Estimated by a model fitted to DFT

Task: estimate the surrogate HSE result for a defect pair of carbon-site phosphorus and silicon-site indium in 4H-silicon carbide (remark: shallow levels aren't counted).
Answer: E(+/0) - E_VBM 0.06 eV

Task: estimate the surrogate HSE result for a defect pair of an oxygen vacancy and indium-site silver in bixbyite indium oxide in Ia-3 (remark: shallow levels aren't counted).
Answer: E(2+/+) - E_VBM 0.39 eV

Task: estimate the surrogate HSE result for Y on W's site next to a vacancy of W in 2H-WS2 in P63/mmc (remark: shallow levels aren't counted).
Answer: E(2-/3-) - E_VBM 1.15 eV

Task: estimate the estimated HSE result for a defect pair of an interstitial manganese atom and gallium-site scandium in gallium nitride (remark: shallow levels aren't counted).
Answer: E(+/0) - E_VBM 2.29 eV

Task: estimate the ML-estimated HSE result for a defect pair of a substitutional platinum dopant and a substitutional beryllium dopant in cubic diamond (carbon) (remark: shallow levels aren't counted).
Answer: E(0/-) - E_VBM 3.05 eV

Q: What does estimated HSE give for a defect pair of an aluminum vacancy and nitrogen-site phosphorus in aluminum nitride (remark: shallow levels aren't counted)?
A: The E(-/2-) - E_VBM is 3.33 eV.

Q: What does ML-estimated HSE give for a defect pair of zirconium-site tin and oxygen-site chlorine in monoclinic zirconia in P21/c (remark: shallow levels aren't counted)?
A: The E(3+/+) - E_VBM is 0.43 eV.

Task: estimate the ML-estimated HSE result for a defect pair of aluminum-site zinc and aluminum-site niobium in theta-alumina (remark: shallow levels aren't counted).
Answer: E(2+/+) - E_VBM 0.01 eV

Task: estimate the surrogate HSE result for a defect pair of an interstitial potassium atom and silicon-site phosphorus in α-quartz silica (remark: shallow levels aren't counted).
Answer: E(2+/0) - E_VBM 4.36 eV

Task: estimate the ML-HSE result for a defect pair of a substitutional platinum dopant and a substitutional palladium dopant in silicon (remark: shallow levels aren't counted).
Answer: E(+/0) - E_VBM 0.27 eV

Q: What does estimated HSE give for a defect pair of an interstitial chlorine atom and arsenic-site carbon in zinc-blende boron arsenide (remark: shallow levels aren't counted)?
A: The E(0/-) - E_VBM is 1.53 eV.

Task: estimate the ML-estimated HSE result for a defect pair of boron-site lanthanum and nitrogen-site carbon in c-boron nitride (remark: shallow levels aren't counted).
Answer: E(3+/2+) - E_VBM 0.16 eV